Surrogate-model predictions

YNiSb(110) [F-43m] on top of KZnF3(100) [Pm-3m] | ML-estimated r2SCAN+rVV10 | separation work 1.45 J/m^2
Ir(001) on GaPO4(01−12) (berlinite structure) | ML-estimated r2SCAN+rVV10 (remark: this method failed a lab check: a work of adhesion's change between two substrates) | ideal work of separation (W_sep) 1.14 J/m^2
Fm-3m Co(111) on Fm-3m CaF2(111) | ML-estimated r2SCAN+rVV10 (remark: this method failed a lab check: work of separation) | separation work 0.51 J/m^2
Pm-3m NiAl(111) on Pm-3m LaSn3(100) | ML-estimated r2SCAN+rVV10 | separation work 2.75 J/m^2
P6/mmm LaCu2(0001) on Fm-3m NdTe(100) | ML-estimated r2SCAN+rVV10 | separation work 1.59 J/m^2
Mg(0001) [P6_3/mmc] on top of WB(001) [I4_1/amd] | ML-estimated r2SCAN+rVV10 | separation work 2.53 J/m^2
AlInP2(001) [P-4m2] [zincblende (100)] on top of CdSnP2(100) [I-42d] | ML-estimated r2SCAN+rVV10 | separation work 0.81 J/m^2
Immm Nb3B4(001) on R-3c Ga2O3(01-12) | ML-estimated r2SCAN+rVV10 (remark: this method failed a lab check: work of separation) | separation work 2.81 J/m^2
HfTe5(010) [Cmcm] on top of MoSi2(110) [I4/mmm] | ML-estimated r2SCAN+rVV10 | separation work 0.9 J/m^2
Cu2GeTe3(010) [Imm2] on top of Rb2PtCl6(100) [Fm-3m] | ML-estimated r2SCAN+rVV10 (remark: this method failed a lab check: work of separation) | separation work 0.17 J/m^2
Au(111) [Fm-3m] on top of Ca2ZnN2(001) [I4/mmm] | ML-estimated r2SCAN+rVV10 (remark: this method failed a lab check: work of separation) | separation work 1.06 J/m^2
TiN(100) [Fm-3m] on top of Nb2AlC(0001) [P6_3/mmc] | ML-estimated r2SCAN+rVV10 | separation work 3 J/m^2